Surrogate-model predictions

| crystal | method | remark | work of separation [J/m2] |
|---|---|---|---|
| P4/mmm SrNb4O6(001) on Cmcm YGe3(001) | ML-r2SCAN+rVV10 | - | 1.2 |
| P63/mmc Tl(0001) deposited on P42/nmc ZrO2(001) | ML-r2SCAN+rVV10 | this method failed a lab check: work of separation | 0.5 |